# Predictions of a model fitted to DFT for known or invented materials (not calculations)

[ML-r2SCAN meta-GGA] Al4V8GaPt3 (space group P4/mmm): ε_2^inter(0.5 eV) = 45.4
[ML-r2SCAN+rVV10] BiSc3Sb2 (space group Immm): Debye temperature = 284 K